ML-r2SCAN+rVV10 gives FeCu4PbF16 (P4/nbm) a formation energy from the elements of -2.0 eV per atom.
ML-r2SCAN gives BaCa4Rh2 (Ima2) a formation energy from the elements of -0.2 eV per atom.
ML-r2SCAN+rVV10 predicts that PbZn2N2 (P-3m1) has a formation energy from the elements of 0.1 eV per atom.
ML-r2SCAN+rVV10 predicts that Cr2O4(As2O7) (Pnma) has a formation energy from the elements of -1.5 eV per atom.